ML estimates for materials that may not exist (not calculations):

ML-DFT-r2SCAN gives a-Hf0.42Si0.3Al0.28O1.175N0.457 (remark: a learned potential made the glass) a dielectric constant κ (static) of 12.8.
ML-DFT-r2SCAN predicts that amorphous 32.5Al2O3-49MgO-18.5SiO2 (mol%) (remark: a learned potential made the glass) has a dielectric constant κ (static) of 8.2.
ML-DFT-r2SCAN predicts that YSeGa in P63mc, #186 has an incompressibility of 67 GPa.
ML-r²SCAN+U predicts that a (10-1)-oriented Mo32O47 surface in C2, #5 (from the bulk band edges) has an E_vac − E_VBM of 4.71 eV.
ML-DFT-r2SCAN predicts that Au6Zn5Sn in P2/m, #10 has a ħω_p of 7.37 eV.
ML-DFT-r2SCAN predicts that Sr2MoO5 in P-1, #2 has an estimated Eg of 2.72 eV.
ML-PBEsol+SOC gives Mg4Pt5Zn in Pbcm a ρ(300 K) of 4.50 micro-ohm cm.
ML-r²SCAN+rVV10 with HSE06 band edges predicts that monolayer PdSe2 on Hf(10-10) (remark: this method failed a lab check) has an n-type Schottky barrier height of 1.30 eV.
ML-HSE06+SOC predicts that the GaAs/GaP0.625As0.375 interface grown on GaAs(110) (remark: this method failed a lab check) has a valence band offset Ev(GaAs) − Ev(GaAs0.375P0.625) of 0.19 eV.
ML-DFT-r2SCAN predicts that SrLa2Pd3Se4 in Pnna, #52 has a heat of formation of -1.54 eV atom⁻¹.
ML-HSE06+SOC gives In0.125Al0.875P/Al0.5Ga0.5As0.75Sb0.25 on InP(001) (remark: this method failed a lab check) a valence band offset Ev(In0.125Al0.875P) − Ev(Al0.5Ga0.5As0.75Sb0.25) of -0.66 eV.
ML-r²SCAN+rVV10 predicts that the V_{S}^× defect in AcPS3 in P21/c, #14 (S-rich) has an E_f of 1.84 eV.
ML-r²SCANh gives LuWN3 in Pna21 an ε(0) of 46.1.
ML-DFT-r2SCAN predicts that V2ZnC in R3m, #160 has an estimated Eg of 0.00 eV.
ML-HSE06 on a learned potential's paths gives interstitial Se (Se_{i}) diffusion in CdMg4Se5 in R3m, #160 (path: the easiest) a migration energy barrier of 0.41 eV.
ML-DFT-PBEsol predicts that a (110)-oriented Fe6Zn3Cu2Si5 surface in P4/mmm, #123 has a work function φ of 4.79 eV.
ML-DFT-HSE06 predicts that amorphous 40Al2O3-51.9SiO2-8.1La2O3 (mol%) (remark: a learned potential made the glass) has an estimated electronic gap counting tail states of 5.54 eV.
ML-DFT-HSE06 gives the (10-17) surface of NaLuO2 in R-3m (from the bulk band edges) an E_vac − E_VBM of 5.30 eV.
ML-DFT-r2SCAN predicts that Y12Cu9Ni2Pt in P42/nmc has a heat of formation of -0.33 eV atom⁻¹.
ML-r²SCAN with HSE06 band edges gives the Si_{Ge} defect in BaCa3Ge2 in Pmc21, #26 (remark: further charges may be stable) a (0/+) thermodynamic transition level above the valence band edge of 0.03 eV.
ML-DFT-r2SCAN gives crystalline W3OsC4 on a-HfSiO4 (remark: a learned potential made the glass; this method failed a lab check) a metal gate effective work function of 4.63 eV.
ML-r²SCAN+rVV10 predicts that AcH2 (110) on top of Sr2NI (10-14) (remark: this method failed a lab check) has a W_sep of 0.72 J m⁻².
ML-DFT-r2SCAN predicts that MgMo2Se4 in C2/c has a heat of formation of -0.82 eV atom⁻¹.
ML-DFT-r2SCAN gives a dilute Sb solute in Ti in P63/mmc a ΔH_sol (elemental solute reference) of -1.33 eV.